Crystal	Functional	Remark	Estimated Tauc-plot optical bandgap [eV]
amorphous Ge₁₃Si₄₄Te₄₃ (at.%)	ML-r2SCAN with HSE06's shift	a learned potential made the glass; this method failed a lab check	0.88
amorphous Ti66Au34 oxide	ML-r2SCAN with HSE06's shift	a learned potential made the glass; this method failed a lab check	3.56
amorphous Al₂O₃–MgO–ZrO₂ (23.5 mol% Al₂O₃, 43.2 mol% MgO, 33.3 mol% ZrO₂)	ML-r2SCAN with HSE06's shift	a learned potential made the glass; this method failed a lab check	5.49
amorphous Nb₂O₅–Sc₂O₃ (76 mol% Nb₂O₅, 24 mol% Sc₂O₃)	ML-r2SCAN with HSE06's shift	a learned potential made the glass; this method failed a lab check	4.28
amorphous HfO₂–SrO (67 mol% HfO₂, 33 mol% SrO)	ML-r2SCAN with HSE06's shift	a learned potential made the glass; this method failed a lab check	5.50
amorphous Sb₄₅Te₃₀S₂₅ (at.%)	ML-r2SCAN with HSE06's shift	a learned potential made the glass; this method failed a lab check	0.82
amorphous Al₂O₃–HfO₂–La₂O₃ (28.4 mol% Al₂O₃, 50.7 mol% HfO₂, 20.9 mol% La₂O₃)	ML-r2SCAN with HSE06's shift	a learned potential made the glass; this method failed a lab check	5.73
amorphous SrO–Ga₂O₃–MgO–Ta₂O₅ (70.1 mol% SrO, 8.6 mol% Ga₂O₃, 14.9 mol% MgO, 6.3 mol% Ta₂O₅)	ML-r2SCAN with HSE06's shift	a learned potential made the glass; this method failed a lab check	4.51
amorphous La52Si48 oxide	ML-r2SCAN with HSE06's shift	a learned potential made the glass; this method failed a lab check	6.19
amorphous Ge₁₂Te₅₁Se₂₅S₁₂ (at.%)	ML-r2SCAN with HSE06's shift	a learned potential made the glass; this method failed a lab check	0.82
amorphous Ge6Te79Se15	ML-r2SCAN with HSE06's shift	a learned potential made the glass; this method failed a lab check	0.58
amorphous Sn₃Te₈₁Se₁₆ (at.%)	ML-r2SCAN with HSE06's shift	a learned potential made the glass; this method failed a lab check	0.48
amorphous Zr₀.₄₄Al₀.₃₇Hf₀.₁₉O₀.₇₁N₀.₇₄	ML-r2SCAN with HSE06's shift	a learned potential made the glass; this method failed a lab check	3.32
amorphous Ti₀.₈₇Hf₀.₁₃O₀.₈N₀.₈	ML-r2SCAN with HSE06's shift	a learned potential made the glass; this method failed a lab check	2.90
amorphous Ge₃₉Te₄₇Se₁₄ (at.%)	ML-r2SCAN with HSE06's shift	a learned potential made the glass; this method failed a lab check	0.53
amorphous La35Hf35Ca15Ge15 oxide	ML-r2SCAN with HSE06's shift	a learned potential made the glass; this method failed a lab check	5.39
amorphous Nb79Y21 oxynitride with 40% N	ML-r2SCAN with HSE06's shift	a learned potential made the glass; this method failed a lab check	3.11
amorphous Te59Pr41 oxide	ML-r2SCAN with HSE06's shift	a learned potential made the glass; this method failed a lab check	3.79
amorphous Ge₇Te₅₉Se₃₄ (at.%)	ML-r2SCAN with HSE06's shift	a learned potential made the glass; this method failed a lab check	0.70
amorphous Si62Ga30Mg8 oxide	ML-r2SCAN with HSE06's shift	a learned potential made the glass; this method failed a lab check	4.98
amorphous HfO₂–SiO₂–TiO₂ (67 mol% HfO₂, 23 mol% SiO₂, 10 mol% TiO₂)	ML-r2SCAN with HSE06's shift	a learned potential made the glass; this method failed a lab check	4.44
amorphous Ni₉Sb₅₇Se₃₄ (at.%)	ML-r2SCAN with HSE06's shift	a learned potential made the glass; this method failed a lab check	0.57
amorphous Ge₁₁As₂₆Sb₂₀Se₄₃ (at.%)	ML-r2SCAN with HSE06's shift	a learned potential made the glass; this method failed a lab check	1.06
amorphous Si₀.₆₄Mg₀.₂₃Y₀.₀₇Zr₀.₀₆O₀.₈₇N₀.₅₈	ML-r2SCAN with HSE06's shift	a learned potential made the glass; this method failed a lab check	4.29